Surrogate-model predictions

Calculations on BaAgP(0001) covered by TiRu(100) with estimated r2SCAN+rVV10 (remark: this method failed a lab check: work of separation) yield a work of separation (WoS) of 1.07 J/m².
With estimated r2SCAN+rVV10, we obtain for C2/m Ta2Te3(20-1) on Pnma BeAl2O4(100) (remark: this method failed a lab check: work of separation) a work of separation (WoS) of 0.5 J/m².